Surrogate-model predictions

formula & symmetry & case & functional & charge-neutral pair binding energy [eV] \\
\hline
monoclinic HfO2 & P21/c & Nb on Hf's site next to interstitial Li & ML-predicted HSE06 & 1.45 \\